Estimates, from a fitted model

# ML-estimated bandgap [eV]; ML-estimated melting point [K]; ML-estimated room-temperature thermal conductivity [W/mK]; ML-estimated compression modulus [GPa]
In₀.₉Ga₀.₁Sb, 0.24, 799, 5.7, 48.0
Ba₂GeO₄, 5.10, 1880, 2.17, 74
Tb₃GaSe₆, 1.96, 1527, 1.01, 64
Sb₅Se₅Br, 1.10, 803, 0.65, 28.9
YLaS₃ [Pnma], 2.32, 1894, 1.49, 75
RbLa0.25Ce0.75Se2, 2.33, 1592, 1.16, 33.5
In₁.₂Bi₀.₈O₃ [R3̄c], 2.64, 1516, 2.37, 120
Na₂CdSi₂Se₆, 2.69, 918, 0.83, 25.3